Provenance: each value below was estimated by a machine-learned model emulating the named method, and none was calculated or measured. Some random noise has been added.

Method: ML-estimated r2SCAN+rVV10; property: work of adhesion (energy per area to part the interface into relaxed surfaces, leaving the impurity where the energy is lower); structure: an interface holding 9.7e14 atoms/cm² of S between Ir(001) and Li2CO3(001) (zabuyelite structure) (remark: this method failed a lab check: a work of adhesion's change between two substrates); value: about 0.4 J/m2.
The ML-estimated r2SCAN value of the segregation energy per atom (most stable interface position minus a position inside the semiconductor) for interstitial Mn at the interface between V3Pd and Ge(110) (remark: an idealized interface) is about -2.36 eV.
For a system consisting of the Au_i defect as a nearest neighbour of As substituting for Se in bulk 2H-WSe2, the ML-estimated HSE06 binding energy (drop in energy from two distant neutral defects to one neutral pair) is about 1.24 eV.
The ML-estimated HSE06 number for the neutral-state binding energy of the nearest-neighbour pair of interstitial C and the Ti interstitial in ZnTe (F-43m) is about 4.0 eV.
Based on ML-estimated HSE06, the binding energy (drop in energy from two distant neutral defects to one neutral pair) for the nearest-neighbour configuration of Sb substituting for As and one C atom in place of a host B atom in zinc-blende BAs is estimated at about 0.7 eV.
With the ML-estimated r2SCAN functional, the relaxed adhesion energy (work per area to split the interface, minimized over which surface keeps the impurity) for a layer of Ni(111) on a substrate of SrMoO4(001) (scheelite structure) with 8.6e14 C atoms per square centimetre sandwiched between them (remark: not checked against measurements) works out to about 0.1 J/m2.
The ML-estimated HSE06 prediction for the pair stabilization energy (energy saved by combining two neutral defects into a neutral complex) of the first-neighbour pair formed by Sr substituting for Ga and one Br atom in place of a host Sb atom in GaSb is 2.1 eV.
Note on the Zr interstitial directly beside the Te-on-S substitution in bulk 2H-WS2: neutral-pair binding energy with ML-estimated HSE06 is about 0.50 eV.
ML-estimated r2SCAN | the B_Si substitutional defect at the interface of SiGe(001) with an overlayer of LaSi2 (ThSi2 type) (remark: an idealized interface) | solute segregation energy (energy with the dopant at its preferred interface site less that with it in the semiconductor) | -0.4 eV
With exchange and correlation described by ML-estimated HSE06, the pair dissociation energy (energy needed to split the neutral pair into isolated neutral defects) for the O interstitial in the first coordination shell of a single N atom replacing Si in silicon is 0.9 eV.
The value we adopt for the ML-estimated r2SCAN work of separation of the K(110)/Hf-ended aluminium diboride-type HfB2(0001) stack with 7.2 atoms of O per square nanometre between the layers (remark: not checked against measurements) is 0.9 J/m².
At the ML-estimated r2SCAN level, the segregation energy (energy change on moving the dopant from inside the semiconductor to its most stable interface site) for the YCu5/Si(001) interface with a single As atom replacing Si (remark: an idealized interface) is about -1.0 eV.
For the binding energy for a single Au interstitial and the La_Hf substitutional defect in adjacent positions in the Hf0.5Zr0.5O2 in hafnia's polar orthorhombic form, with Hf and Zr in alternate (001) planes lattice (remark: all defects neutral), the ML-estimated HSE06 value is 1.8 eV.
The dopant segregation energy for an interstitial Pt atom at the interface between PdTe and Si(111) (remark: an idealized interface), according to ML-estimated r2SCAN, is -1.54 eV.
Modelling the Ag_i defect attached to the GaV complex in Si with ML-estimated HSE06, one finds that the interstitial binding energy (relative to the existing neutral cluster and a distant neutral interstitial, positive if bound) is 4.2 eV.
Based on ML-estimated HSE06, the sequential binding energy (energy with which the preformed neutral cluster holds one further neutral interstitial) for a vacancy with three Se on neighbouring lattice sites in germanium after capturing the Zn interstitial is estimated at about 2.61 eV.
ML-estimated r2SCAN+rVV10 puts the relaxed separation work (lower of the values for leaving the impurity on the film or on the substrate) for N-ended Ta2N(0001) (ε-Fe2N structure) coated with K(110), with Mg at 1.7 atoms per nm² at the boundary (remark: this method has passed no lab check, and failed one on pairs that react) at 1.0 J/m².
Estimated defect-pair binding energy (all species neutral, positive for attraction) for Ba occupying one In site and Li substituting for In on neighbouring sites in InP (ML-estimated HSE06): about 0.98 eV.
